Machine-learning estimates, not calculations

- Fm-3m LiBr(100) on Fm-3m KCl(100): ML-estimated r2SCAN+rVV10 separation work 0.2 J/m2
- rhombohedral BaTiO3(11-20) on top of β-K2SO4(100): ML-estimated r2SCAN+rVV10 separation work 0.5 J/m2
- tetragonal TaO2(100) on top of tetragonal V3B2(100): ML-estimated r2SCAN+rVV10 separation work 2.5 J/m2
- bcc Li(111) on top of bcc K(111): ML-estimated r2SCAN+rVV10 separation work 0.4 J/m2
- P-3m1 SiTe2(01-11) on P42/mnm MoO2(101): ML-estimated r2SCAN+rVV10 separation work 1.1 J/m2
- hexagonal MnSb(10-10) on top of α-Pt2Si(112): ML-estimated r2SCAN+rVV10 separation work 2.3 J/m2
- hexagonal BaAg5(11-21) on top of hexagonal AlN(11-20): ML-estimated r2SCAN+rVV10 (remark: this method failed a lab check: work of separation) separation work 1.2 J/m2
- tetragonal Ta3B2(100) on top of monoclinic ZrSe3(001): ML-estimated r2SCAN+rVV10 (remark: this method failed a lab check: work of separation) separation work 2.2 J/m2
- monoclinic Ni5Ge3(110) on top of orthorhombic Ca2SiO4(100): ML-estimated r2SCAN+rVV10 (remark: this method failed a lab check: work of separation) separation work 1.2 J/m2
- Pm-3m KMgF3(100) on I4/mmm SrO2(001): ML-estimated r2SCAN+rVV10 separation work 0.4 J/m2
- Ru(0001)/NaTaO3(001): ML-estimated r2SCAN+rVV10 (remark: this method failed a lab check: a work of adhesion's change between two substrates) ideal work of separation (W_sep) 1.3 J/m2
- rhombohedral Al2O3(11-23) on top of cubic RbI(100): ML-estimated r2SCAN+rVV10 separation work 0.7 J/m2
- HfO2(010) [Pbca] on top of rhombohedral CsGeI3(11-20): ML-estimated r2SCAN+rVV10 separation work 0.5 J/m2
- tetragonal Y2BiO2(001) on top of perovskite GdScO3(001): ML-estimated r2SCAN+rVV10 (remark: this method failed a lab check: work of separation) separation work 1.6 J/m2
- TiN(001) on Li2O(110) (antifluorite structure): ML-estimated r2SCAN+rVV10 (remark: this method failed a lab check: a work of adhesion's change between two substrates) ideal work of separation (W_sep) 0.9 J/m2
- hexagonal WN(0001) on top of antifluorite Na2Te(110): ML-estimated r2SCAN+rVV10 (remark: this method failed a lab check: work of separation) separation work 1.3 J/m2
- cubic LaPt2(111) on top of cubic Ca(110): ML-estimated r2SCAN+rVV10 separation work 2.2 J/m2
- hexagonal GaN(10-10) on top of orthorhombic Ca2SiO4(110): ML-estimated r2SCAN+rVV10 separation work 1 J/m2
- Cmcm Y3Ge4(001) on R-3m Sb2Te3(0001): ML-estimated r2SCAN+rVV10 (remark: this method failed a lab check: work of separation) separation work 1 J/m2
- monoclinic TaSe3(10-1) on top of rhombohedral RbLuS2(0001): ML-estimated r2SCAN+rVV10 (remark: this method failed a lab check: work of separation) separation work 0.3 J/m2
- I41md NbAs(001) on I-4 BPO4(100): ML-estimated r2SCAN+rVV10 (remark: this method failed a lab check: work of separation) separation work 1.1 J/m2
- P4/nmm TaMoN(001) on P2/c ZnWO4(010): ML-estimated r2SCAN+rVV10 (remark: this method failed a lab check: work of separation) separation work 1.1 J/m2
- P63/mmc Ti3Al(10-10) on P63/mmc Pm(0001): ML-estimated r2SCAN+rVV10 separation work 2.9 J/m2
- monoclinic TaSb2(10-1) on top of fcc Cu(110): ML-estimated r2SCAN+rVV10 separation work 1.9 J/m2
- Ce(001)/SrF2(110): ML-estimated r2SCAN+rVV10 (remark: this method failed a lab check: a work of adhesion's change between two substrates) ideal work of separation (W_sep) 0.7 J/m2
- cubic SrMg(110) on top of monoclinic TaSe3(001): ML-estimated r2SCAN+rVV10 separation work 1.8 J/m2
- cubic LaZn(110) on top of MAX-phase Ti2AlN(0001): ML-estimated r2SCAN+rVV10 separation work 2.9 J/m2
- Fm-3m TiC(100) on P63/mmc Mo2GaC(0001): ML-estimated r2SCAN+rVV10 separation work 4.4 J/m2
- α-Ga(111) on top of tetragonal ZrO2(100): ML-estimated r2SCAN+rVV10 (remark: this method failed a lab check: work of separation) separation work 1 J/m2
- bcc Nb(100) on top of hexagonal Ti(10-10): ML-estimated r2SCAN+rVV10 separation work 4.2 J/m2
- Cr(110)/Ga-terminated Ti2GaC(0001): ML-estimated r2SCAN+rVV10 (remark: this method has passed no lab check, and failed one on pairs that react) ideal work of separation (W_sep) 3.8 J/m2
- MAX-phase V2GaC(0001) on top of orthorhombic SrZnO2(001): ML-estimated r2SCAN+rVV10 (remark: this method failed a lab check: work of separation) separation work 3.6 J/m2